Surrogate-model predictions

{"formula": "ZrO2", "sg": "P21/c", "case": "I migration by the vacancy mechanism, monoclinic, on O's site, paired with a vacancy of O, charge +3", "xc": "surrogate r2SCAN", "migration barrier [eV]": 2.44}
{"formula": "3C-SiC", "sg": "F-43m", "case": "migration of the Cr_Si–V_Si pair, charge state 0", "xc": "ML-HSE06", "migration barrier [eV]": 5.86}
{"formula": "AlN", "case": "interstitial hafnium (Hf_i) diffusion, charge state +4", "xc": "ML-predicted HSE06", "migration barrier [eV]": 1.92}
{"formula": "rutile TiO2", "sg": "P4_2/mnm", "case": "interstitial platinum (Pt_i) diffusion, charge state 0", "xc": "ML-r2SCAN", "migration barrier [eV]": 1.19}